## Cs1 Nb1 Te2 in P6₃/mmc
ML-r2SCAN + spin-orbit coupling results
conduction-band spin-splitting coefficient α: 0.000 eV Å

## F7 Hf1 Pb1 S1 Y1 in R3c
ML-r2SCAN + spin-orbit coupling results
conduction-band spin-splitting coefficient α: 0.389 eV Å

## Ag1 Cs1 Rb2 S2 in Pnnm
ML-r2SCAN + spin-orbit coupling results
conduction-band spin-splitting coefficient α: 0.000 eV Å

## Ni1 P1 Rb1 S4 in I4/mcm
ML-r2SCAN + spin-orbit coupling results
conduction-band spin-splitting coefficient α: 0.000 eV Å

## Ga2(CN2)3 in R-3c
ML-r2SCAN + spin-orbit coupling results
conduction-band spin-splitting coefficient α: 0.000 eV Å

## ordered Mg₀.₅Cd₀.₅S in Pmma
ML-r2SCAN + spin-orbit coupling results
conduction-band spin-splitting coefficient α: 0.000 eV Å

## C8H20RhO4P2S4 in P21/c
ML-r2SCAN + spin-orbit coupling results
conduction-band spin-splitting coefficient α: 0.000 eV Å

## Pu1 Rb3 S6 Sc2 in C2/m
ML-r2SCAN + spin-orbit coupling results
conduction-band spin-splitting coefficient α: 0.000 eV Å

## Cs2 H12 N6 Si1 in P-3
ML-r2SCAN + spin-orbit coupling results
conduction-band spin-splitting coefficient α: 0.000 eV Å

## Cs1 K3 O12 Pa4 in Im-3
ML-r2SCAN + spin-orbit coupling results
conduction-band spin-splitting coefficient α: 0.000 eV Å

## C₃₀H₄₀O₂ in P-1
ML-r2SCAN + spin-orbit coupling results
conduction-band spin-splitting coefficient α: 0.000 eV Å

## F6 Pb1 Rb2 Sn1 in P1
ML-r2SCAN + spin-orbit coupling results
conduction-band spin-splitting coefficient α: 0.907 eV Å

## C₂₆H₂₆F₂Y₄O₂ in P-1
ML-r2SCAN + spin-orbit coupling results
conduction-band spin-splitting coefficient α: 0.000 eV Å

## C₈H₁₈As₂Cl in P-1
ML-r2SCAN + spin-orbit coupling results
conduction-band spin-splitting coefficient α: 0.000 eV Å

## F6 Sn1 Zr1 in P2/c
ML-r2SCAN + spin-orbit coupling results
conduction-band spin-splitting coefficient α: 0.000 eV Å

## B2 Ca1 Ge2 O8 in P-1
ML-r2SCAN + spin-orbit coupling results
conduction-band spin-splitting coefficient α: 0.000 eV Å

## C₉H₁₁AlO₂S in P312
ML-r2SCAN + spin-orbit coupling results
conduction-band spin-splitting coefficient α: 0.054 eV Å

## Ca23Hf4SnO32 in Amm2
ML-r2SCAN + spin-orbit coupling results
conduction-band spin-splitting coefficient α: 0.069 eV Å

## Ga2 Hf1 S6 Zn1 in P2
ML-r2SCAN + spin-orbit coupling results
conduction-band spin-splitting coefficient α: 0.081 eV Å

## H7 P2 Si2 in P-1
ML-r2SCAN + spin-orbit coupling results
conduction-band spin-splitting coefficient α: 0.000 eV Å

## Lu2 O5 Zn2 in Pmm2
ML-r2SCAN + spin-orbit coupling results
conduction-band spin-splitting coefficient α: 0.075 eV Å

## Fr1 Mo2 O8 Sb1 in P-3
ML-r2SCAN + spin-orbit coupling results
conduction-band spin-splitting coefficient α: 0.000 eV Å

## S12 Se2 Sn15 Te1 in C2/m
ML-r2SCAN + spin-orbit coupling results
conduction-band spin-splitting coefficient α: 0.000 eV Å

## C₁₄H₁₅O₂₂S₄Tl₃ in P-1
ML-r2SCAN + spin-orbit coupling results
conduction-band spin-splitting coefficient α: 0.000 eV Å

## ordered K₀.₂₅Na₀.₇₅I in Cm
ML-r2SCAN + spin-orbit coupling results
conduction-band spin-splitting coefficient α: 0.092 eV Å

## As2 Cs1 H2 In1 O8 in P2₁/c
ML-r2SCAN + spin-orbit coupling results
conduction-band spin-splitting coefficient α: 0.000 eV Å

## P2 S6 Zn2 in P-1
ML-r2SCAN + spin-orbit coupling results
conduction-band spin-splitting coefficient α: 0.000 eV Å

## NaMg2ReO6 in P21/c
ML-r2SCAN + spin-orbit coupling results
conduction-band spin-splitting coefficient α: 0.000 eV Å

## Hf1 K2 S2 Se1 in Cmcm
ML-r2SCAN + spin-orbit coupling results
conduction-band spin-splitting coefficient α: 0.000 eV Å

## Rb2Li4PBr3 in I222
ML-r2SCAN + spin-orbit coupling results
conduction-band spin-splitting coefficient α: 0.069 eV Å

## As2 Cs3 F9 in P-3m1
ML-r2SCAN + spin-orbit coupling results
conduction-band spin-splitting coefficient α: 0.000 eV Å

## Be6 H32 Li3 Mn2 Na10 Rb3 in P-3m1
ML-r2SCAN + spin-orbit coupling results
conduction-band spin-splitting coefficient α: 0.000 eV Å